ML-r2SCAN+U and HSE06 gives Mn3SiO8 [No. 186] an electronic permittivity of 5.89.

ML-HSE06+SOC predicts that a Ga0.4375In0.5625As/Ga0.9375Al0.0625As heterostructure grown on GaAs(001) (remark: this method failed a lab check) has an electron barrier from the first layer into the second of 0.44 eV.